{"compound": "YSb2", "space_group": "Immm", "method": "ML-r²SCAN+rVV10", "resistivity–mean free path product along the best axis [×10⁻¹⁶ Ω m²]": 12.6}
{"compound": "Co5SnTe3Pd9", "space_group": "P-3m1", "method": "ML-r2SCAN meta-GGA", "resistivity–mean free path product along the best axis [×10⁻¹⁶ Ω m²]": 15.1}
{"compound": "orthorhombic AgGePd₃", "space_group": "Pbcm", "method": "ML-r2SCAN meta-GGA", "resistivity–mean free path product along the best axis [×10⁻¹⁶ Ω m²]": 12.4}
{"compound": "Ti2MnRh", "space_group": "P4/mmm", "method": "ML-r2SCAN meta-GGA", "resistivity–mean free path product along the best axis [×10⁻¹⁶ Ω m²]": 24.4}
{"compound": "orthorhombic IrLaPd", "space_group": "Imma", "method": "ML-r2SCAN meta-GGA", "resistivity–mean free path product along the best axis [×10⁻¹⁶ Ω m²]": 14.4}
{"compound": "rhombohedral B₂GeNi₅", "space_group": "R-3", "method": "ML-r2SCAN meta-GGA", "resistivity–mean free path product along the best axis [×10⁻¹⁶ Ω m²]": 12.3}
{"compound": "Ba4Cu3Ge10Pd3", "space_group": "P3", "method": "ML-r2SCAN meta-GGA", "resistivity–mean free path product along the best axis [×10⁻¹⁶ Ω m²]": 20.6}
{"compound": "Ca2IrGe2", "space_group": "C2/m", "method": "ML-r2SCAN meta-GGA", "resistivity–mean free path product along the best axis [×10⁻¹⁶ Ω m²]": 15.2}
{"compound": "tetragonal Hf₃In₉W₁₄", "space_group": "I4mm", "method": "ML-r2SCAN meta-GGA", "resistivity–mean free path product along the best axis [×10⁻¹⁶ Ω m²]": 19.2}
{"compound": "orthorhombic Ag₃Rh₂", "space_group": "Fdd2", "method": "ML-r2SCAN meta-GGA", "resistivity–mean free path product along the best axis [×10⁻¹⁶ Ω m²]": 11.5}
{"compound": "orthorhombic BiIrMgSr₂", "space_group": "Pbam", "method": "ML-r²SCAN+rVV10", "resistivity–mean free path product along the best axis [×10⁻¹⁶ Ω m²]": 23.3}
{"compound": "Sr8Bi2As3", "space_group": "Cmmm", "method": "ML-r²SCAN+rVV10", "resistivity–mean free path product along the best axis [×10⁻¹⁶ Ω m²]": 81}
{"compound": "rhombohedral AlBi₆Ir₄Sn₂Zn₃", "space_group": "R3m", "method": "ML-r2SCAN meta-GGA", "resistivity–mean free path product along the best axis [×10⁻¹⁶ Ω m²]": 20.2}
{"compound": "tetragonal Al₂GaIr₅Zr₂", "space_group": "I-4m2", "method": "ML-r2SCAN meta-GGA", "resistivity–mean free path product along the best axis [×10⁻¹⁶ Ω m²]": 10.0}
{"compound": "SrLu4N5", "space_group": "Immm", "method": "ML-r2SCAN meta-GGA", "resistivity–mean free path product along the best axis [×10⁻¹⁶ Ω m²]": 19.0}
{"compound": "LiSmSn2", "space_group": "Cmcm", "method": "ML-r2SCAN meta-GGA", "resistivity–mean free path product along the best axis [×10⁻¹⁶ Ω m²]": 23.0}
{"compound": "tetragonal As₃BiC₈Si₄Zr₁₆", "space_group": "P4/mmm", "method": "ML-r2SCAN meta-GGA", "resistivity–mean free path product along the best axis [×10⁻¹⁶ Ω m²]": 18.0}
{"compound": "tetragonal CaPt₂ScZr", "space_group": "I-4m2", "method": "ML-r2SCAN meta-GGA", "resistivity–mean free path product along the best axis [×10⁻¹⁶ Ω m²]": 16.3}
{"compound": "Ce2Y12Te9Au2Se6", "space_group": "C2/m", "method": "ML-r2SCAN meta-GGA", "resistivity–mean free path product along the best axis [×10⁻¹⁶ Ω m²]": 44.7}
{"compound": "rhombohedral B₂Ba₂Zn", "space_group": "R-3m", "method": "ML-r2SCAN meta-GGA", "resistivity–mean free path product along the best axis [×10⁻¹⁶ Ω m²]": 17.2}
{"compound": "orthorhombic FeScZr₃", "space_group": "Pnma", "method": "ML-r2SCAN meta-GGA", "resistivity–mean free path product along the best axis [×10⁻¹⁶ Ω m²]": 17.9}
{"compound": "tetragonal Au₃InLa₂Si₄", "space_group": "P-4m2", "method": "ML-r2SCAN meta-GGA", "resistivity–mean free path product along the best axis [×10⁻¹⁶ Ω m²]": 23.9}
{"compound": "tetragonal La₃PZn", "space_group": "I4/mmm", "method": "ML-r2SCAN meta-GGA", "resistivity–mean free path product along the best axis [×10⁻¹⁶ Ω m²]": 23.1}
{"compound": "orthorhombic Ag₃AlBa₂Re₄", "space_group": "Pccm", "method": "ML-r2SCAN meta-GGA", "resistivity–mean free path product along the best axis [×10⁻¹⁶ Ω m²]": 19.1}
{"compound": "Hf2Zr4Al3C3", "space_group": "P-6m2", "method": "ML-r2SCAN meta-GGA", "resistivity–mean free path product along the best axis [×10⁻¹⁶ Ω m²]": 15.7}
{"compound": "monoclinic Au₂TiZn₃", "space_group": "C2/m", "method": "ML-r2SCAN meta-GGA", "resistivity–mean free path product along the best axis [×10⁻¹⁶ Ω m²]": 15.3}
{"compound": "tetragonal Al₈Ca₂SrV₄Zn₃", "space_group": "I-4", "method": "ML-r2SCAN meta-GGA", "resistivity–mean free path product along the best axis [×10⁻¹⁶ Ω m²]": 34.6}
{"compound": "triclinic AgCu₂La₇Ru₂Sn₄", "space_group": "P-1", "method": "ML-r2SCAN meta-GGA", "resistivity–mean free path product along the best axis [×10⁻¹⁶ Ω m²]": 35.6}
{"compound": "tetragonal Co₂NSi₂Sr", "space_group": "I4/mmm", "method": "ML-r2SCAN meta-GGA", "resistivity–mean free path product along the best axis [×10⁻¹⁶ Ω m²]": 15.9}
{"compound": "NiPtTe3", "space_group": "Cmc21", "method": "ML-r2SCAN meta-GGA", "resistivity–mean free path product along the best axis [×10⁻¹⁶ Ω m²]": 22.1}
{"compound": "hexagonal Ca₁₂Ho₅Nb₅", "space_group": "P6/mmm", "method": "ML-r2SCAN meta-GGA", "resistivity–mean free path product along the best axis [×10⁻¹⁶ Ω m²]": 31.0}
{"compound": "monoclinic CuYZn₄", "space_group": "C2/m", "method": "ML-r2SCAN meta-GGA", "resistivity–mean free path product along the best axis [×10⁻¹⁶ Ω m²]": 11.6}